Dy2Ba3O5F2 (I4/mmm) / ML-HSE06 / below-gap reflectance 0.084
PtCu2Mg5Gd4O14 (P-1) / ML-HSE06 / below-gap reflectance 0.113
YCaCsTe3 (P2_1/m) / ML-r²SCAN+rVV10 and PBEsol+U / below-gap reflectance 0.176
chalcopyrite silver gallium ditelluride / ML-HSE06 / below-gap reflectance 0.246